1. trigonal CsTlF4 [P3_121, trigonal]: ML-r²SCAN (remark: without LO-TO splitting) highest Γ-point phonon frequency 458 cm^-1